# Neural-network predictions for materials that may not exist

Compound & Space group & Theory & Small-sphere absorption in water over the 700–1350 nm range [μm²/μm³] \\
\hline
Sr2Cr7Ge & P4mm & ML-r²SCAN & 4.84 \\